Estimated by a model fitted to DFT

Calculations on the Be_Sn-Zn_Sn complex in rutile SnO2 with surrogate HSE06 (remark: shallow levels aren't counted) yield a position of the 0/-1 level above the VBM of 1.19 eV.
With ML-HSE06, we obtain for the 1NN complex of substitutional Fe on the Ga site with N on the As sublattice in zinc-blende GaAs (remark: shallow levels aren't counted) a thermodynamic 0/-1 level above the valence band of 0.37 eV.
With ML-HSE06, we obtain for substitutional Al on the Ge sublattice paired with a Cu_i interstitial in quartz-type GeO2 (remark: shallow levels aren't counted) a (+2/+1) level measured from the valence band maximum of 0.21 eV.
Calculations on La on In's site next to Ti on In's site in zinc-blende InP with estimated HSE06 (remark: shallow levels aren't counted) yield a transition level above valence band (+1/0) of 1.06 eV.
With ML-HSE06, we obtain for a complex of Mn on the Zr sublattice and interstitial Fe at nearest-neighbour separation in HfZrO4 in Pc (an ordered alloy) (remark: shallow levels aren't counted) a transition level above valence band (-3/-4) of 5.56 eV.
With ML-HSE06, we obtain for Be on Ga's site next to Ni on Ga's site in wurtzite GaN in P63mc (remark: shallow levels aren't counted) a +1/0 charge-state transition energy above the VBM of 0.1 eV.
Calculations on the Be_Al-Sr_La pair in rhombohedral LaAlO3 with ML-predicted HSE06 (remark: shallow levels aren't counted) yield a transition level above valence band (+2/+1) of 0.08 eV.
With ML-predicted HSE06, we obtain for Y on Hf's site next to a vacancy of Hf in hafnon (HfSiO4) (remark: shallow levels aren't counted) a transition level above valence band (+1/0) of 0.76 eV.
Calculations on N at an O site next to a Fe atom at an interstitial site in o-HfO2 in Pca21 with surrogate HSE06 (remark: shallow levels aren't counted) yield a transition level above valence band (+6/+3) of 1.02 eV.
With ML-predicted HSE06, we obtain for W occupying one Al site and a single H interstitial on neighbouring sites in α-Al2O3 in R-3c (remark: shallow levels aren't counted) a (+2/+1) level measured from the valence band maximum of 4.05 eV.
With estimated HSE06, we obtain for a nearest-neighbor pair of a Cl_i interstitial and Be on the Mo site in 2H-MoS2 in P63/mmc (remark: shallow levels aren't counted) a transition level for -1/-2 relative to the VBM of 0.91 eV.
Calculations on the 1NN complex of a single F atom replacing Se with La at a site normally held by W in bulk 2H-WSe2 with surrogate HSE06 (remark: shallow levels aren't counted) yield a transition level above valence band (-1/-2) of 1.27 eV.